## CrIrB4 in P4/nmm
ML-r²SCAN+U results
reflectance dip wavelength: 531 nm

## Ca3O5F in Pmn21
ML-r²SCAN+U and HSE06 results
maximum longitudinal g coefficient: 35 mV m/N

## PbNaKF6 in P-31c, trigonal
ML-r²SCAN shifted to the HSE06 gap results
Abbe coefficient: 51.0

## Al2Mg3O6 in Pmc2_1, orthorhombic
ML-r2SCAN meta-GGA results
polaronic electron mass: 0.60 m₀

## Au7Pd5FeMn2 in P3m1, trigonal
ML-r2SCAN meta-GGA results
ε_2^inter(5 eV): 5.32

## MnRhBi3 in Cmmm
ML-r2SCAN meta-GGA results
lowest bulk plasmon energy: 14.8 eV

## Ga3Pd4Si in R3, rhombohedral
ML-r2SCAN meta-GGA results
ε_2^inter(3 eV): 14.8

## AgSrC2O6 in P-1, triclinic
ML-r2SCAN meta-GGA results
elastic stiffness C33: 81 GPa